Surrogate-model predictions

When P-62m CaAgP(10-10) on Fddd RuGa2(001) is calculated with ML-estimated r2SCAN+rVV10, the W_sep is 2.25 J/m^2.

When Hf3Te2(001) [I4/mmm] deposited on CaO(100) [Fm-3m] is calculated with ML-estimated r2SCAN+rVV10 (remark: this method failed a lab check: work of separation), the W_sep is 0.37 J/m^2.

When Ru(0001) on Al-ended Ta2AlC(0001) (211 MAX structure) is calculated with ML-estimated r2SCAN+rVV10 (remark: this method has passed no lab check, and failed one on pairs that react), the W_sep is 4.69 J/m^2.

When Pm-3m ErMg(111) on Fm-3m Na2S(111) is calculated with ML-estimated r2SCAN+rVV10 (remark: this method failed a lab check: work of separation), the W_sep is 0.71 J/m^2.

We ran ML-estimated r2SCAN+rVV10 on Pm-3m Ti3AlC(100) on P4/mmm BaNb7O9(001) and found that its W_sep is 3.41 J/m^2.

When Ta(111) [Im-3m] deposited on CrB4(001) [Pnnm] is calculated with ML-estimated r2SCAN+rVV10, the W_sep is 4.97 J/m^2.

We ran ML-estimated r2SCAN+rVV10 on Fm-3m Ag(100) on I4mm Pb2ZrTiO6(110) [perovskite (100)] (remark: this method failed a lab check: work of separation) and found that its W_sep is 1.07 J/m^2.

When Ir3Si4(100) [Pnma] deposited on RbHoSe2(0001) [R-3m] is calculated with ML-estimated r2SCAN+rVV10 (remark: this method failed a lab check: work of separation), the W_sep is 0.33 J/m^2.